Properties predicted by machine learning for possibly hypothetical materials (not simulated directly):

formula  symmetry  functional  electronic permittivity
CoAs2O6  P-31m  ML-hybrid DFT (HSE06)  3.82